# Approximate values from a learned model for real and hypothetical materials

Calculations on MoO3 (molybdenum trioxide) (P2_1/m) (T/K = 300) with ML-r2SCAN+rVV10 yield an isotopically pure lattice thermal conductivity of 9.1 W/(m K).
Calculations on Ba3HfSe5 (P-1) (T/K = 300) with ML-r2SCAN yield an isotopically pure lattice thermal conductivity of 0.75 W/(m K).
Calculations on RbVO2 (R-3m) with ML-r2SCAN yield a mean lattice thermal conductivity with one isotope of each element at 300 K by the Boltzmann equation in r2SCAN of 10.3 W/(m K).
Calculations on BaMgSn2Se2S4 (P2_1) (T/K = 300) with ML-r2SCAN+rVV10 yield an isotopically pure lattice thermal conductivity of 0.79 W/(m K).
With ML-r2SCAN+rVV10, we obtain for K4ZnSb2 (R-3m) (T/K = 300) an isotopically pure lattice thermal conductivity of 1.07 W/(m K).
Calculations on SrRh2P2 (P3_221) with ML-r2SCAN yield a mean lattice thermal conductivity with one isotope of each element at 300 K by the Boltzmann equation in r2SCAN of 5.7 W/(m K).
Calculations on SrMn4AlGeO9 (Pnnm) (temperature: 300) with ML-r2SCAN yield a mean lattice thermal conductivity with one isotope of each element at 300 K by the Boltzmann equation in r2SCAN of 2.32 W/(m K).
With ML-r2SCAN, we obtain for LiSr2AgIn2S6 (P2_1/c) (temperature: 300) a mean lattice thermal conductivity with one isotope of each element at 300 K by the Boltzmann equation in r2SCAN of 0.62 W/(m K).